Compound	Symmetry	System	Functional	Remark	Result
Hf4AlC2S	Cm	-	ML-r2SCAN meta-GGA	-	predicted band-gap energy 0.0 eV
single-layer PdS$_2$ on a NbS$_2$ electrode	-	-	ML-r2SCAN+rVV10	-	unrelaxed interfacial cleavage energy 0.3 J/m2
tin(II) oxide (SnO)	No. 87	$\mathrm{V_{O}}$ center, in the growth that favours it most	ML-r2SCAN with HSE06 band edges	further charges may be stable	formation energy (E$_F$ = E$_g$/2) 1.2 eV
glassy As$_{13}$P$_{40}$Se$_{47}$ (at.%)	-	-	ML-r2SCAN meta-GGA	a learned potential made the glass	total dielectric constant (electronic + ionic) 11
monoclinic CuAl (001) on cubic BaS (100)	-	-	ML-r2SCAN+rVV10	this method failed a lab check	W$_{sep}$ 1.0 J/m2
glassy (SiO$_2$)$_{0.83}$(Al$_2$O$_3$)$_{0.17}$	-	-	ML-r2SCAN with HSE06's shift	a learned potential made the glass; this method failed a lab check	predicted optical band gap E$_g$ from the Tauc plot 6.7 eV
ScMgRhIn3	Pmma	-	ML-r2SCAN meta-GGA	-	ΔH$_f$ -0.5 eV per atom
Ba$_2$SnZrO$_6$	No. 194	-	ML-r2SCAN+U	-	ΔH$_f$ -3.1 eV per atom
cobalt(IV) oxide (CoO$_2$)	No. 12	-	ML-HSE06 hybrid DFT	-	predicted band-gap energy 2.3 eV
cubic SrTiO$_3$ (100) deposited on orthorhombic GeSe (100)	-	-	ML-r2SCAN+rVV10 with HSE06 band edges	-	VBM of SrTiO$_3$ relative to GeSe -2.3 eV
CuPd (110) coating on BaO (001) (rock salt type)	-	-	ML-r2SCAN+rVV10	this method failed a lab check	W$_{sep}$ 1.1 J/m2
AlPt/a-Al$_2$O$_3$ gate stack, with 7 O/nm² at the interface	-	-	ML-r2SCAN meta-GGA	a learned potential made the glass	work of separation with slabs frozen at the interface geometry 3.2 J/m2
plumbous iodide (PbI$_2$)	No. 12	(001) surface, from the bulk band edges	ML-r2SCAN+rVV10	-	ionisation energy 6.3 eV
amorphous Nb48Si31Al21 oxide	-	-	ML-r2SCAN with HSE06's shift	a learned potential made the glass; this method failed a lab check	predicted optical band gap E$_g$ from the Tauc plot 4.5 eV
glassy Ta$_2$O$_5$–GeO$_2$–Al$_2$O$_3$–La$_2$O$_3$ (73.4 mol% Ta$_2$O$_5$, 16.5 mol% GeO$_2$, 6.4 mol% Al$_2$O$_3$, 3.7 mol% La$_2$O$_3$)	-	-	ML-r2SCAN+rVV10	a learned potential made the glass	density 7.0 g/cm³
Si (001) contacted by Mg$_3$La	-	-	ML-r2SCAN with HSE06 band edges	this method failed a lab check	n-type SBH 0.2 eV